Estimates, from a fitted model

Columns: ML-estimated band gap [electron volts]; ML-estimated formation enthalpy [eV/atom]; ML-estimated thermal conductivity [W m⁻¹ K⁻¹]; ML-estimated average atomic volume [Å³]
AlY2O4F: 6.65 -3.9 4.26 13.10
SrHf0.51Si0.49O3: 5.89 -3.6 4.37 12.17
AgAs2S6Sm: 1.80 -0.69 0.71 22.2
CeInTe1.8Se1.2: 0.89 -1.2 0.67 30.6
PDy24O41: 5.45 -3.8 4.20 14.62
Cs0.1K0.9BiSe3 (space group P2_1/c, monoclinic): 1.22 -0.62 0.59 31.2
Cs2ZnGe3O8: 5.00 -2.0 1.81 17.47
GaO: 3.39 -2.0 20.1 14.67
Gd3MoO6F3: 3.45 -3.5 1.72 13.06
ordered SrSe0.5S0.5: 3.95 -2.4 6.1 28.7
NaLa0.3P2B2.7S10: 3.31 -0.66 1.77 22.2
SnP4O12: 5.82 -2.3 3.01 13.20
N0.2As0.8: 1.06 0.10 4.98 20.4
KSmTe2: 2.19 -1.6 1.81 36.3
K6Ba3Ta2O11 (space group Pmma, orthorhombic): 4.11 -2.7 1.19 17.98
Mo2.9Ni0.1C9S22: 2.35 0.02 4.41 25.5
MgCu2SiTe4: 1.67 -0.36 2.23 27.3
In2GeTe: 0.37 -0.20 2.26 31.5
AlGaS3: 3.40 -1.2 2.13 21.5
Li0.95Tl0.05PrSiS4: 3.34 -1.6 1.14 21.7
CrAgS1.9Se0.1: 1.03 -0.65 0.51 18.13
SbP: 0.82 -0.04 9.2 23.9
InAs0.43Sb0.57: 0.11 -0.20 6.8 31.3
KCuSmSe3: 1.53 -1.4 1.27 25.9